Properties predicted by machine learning for known or invented materials (not simulated directly).

compound, method, density [g/cm³]
melt-quenched amorphous GeO1.61N0.26, an ML model of a learned potential, 3.5
melt-quenched amorphous Mg0.58Ta0.26Y0.1Al0.06O0.88N0.39, an ML model of a learned potential, 5.2
"melt-quenched amorphous Al2O3–MgO–SiO2–TiO2 (41.8 mol% Al2O3, 29.8 mol% MgO, 22.7 mol% SiO2, 5.7 mol% TiO2)", an ML model of a learned potential, 2.8
amorphous As91La9 oxynitride with 26% N, an ML model of a learned potential, 4.3
melt-quenched amorphous Ge36Sb15Se49 (at.%), an ML model of a learned potential, 4.9
melt-quenched amorphous Ge9Sb17S74 (at.%), an ML model of a learned potential, 3.0
melt-quenched amorphous Ga22Se78 (at.%), an ML model of a learned potential, 4.4
"melt-quenched amorphous SiO2–Ta2O5–Al2O3–SrO (59.4 mol% SiO2, 16.8 mol% Ta2O5, 12.3 mol% Al2O3, 11.6 mol% SrO)", an ML model of a learned potential, 3.9
melt-quenched amorphous Ge26Si27Se47 (at.%), an ML model of a learned potential, 3.8
melt-quenched amorphous Si19S81 (at.%), an ML model of a learned potential, 1.8
amorphous As65In35 oxynitride with 33% N, an ML model of a learned potential, 4.6
melt-quenched amorphous Ge40Te46Se14 (at.%), an ML model of a learned potential, 5.1
melt-quenched amorphous Ga8Sb16Te54Se22 (at.%), an ML model of a learned potential, 5.6
amorphous Al67Mg33 oxynitride with 26% N, an ML model of a learned potential, 2.9
amorphous Ge41As19S40, an ML model of a learned potential, 3.8
melt-quenched amorphous Ga8Ge16Si9Te17S50 (at.%), an ML model of a learned potential, 3.2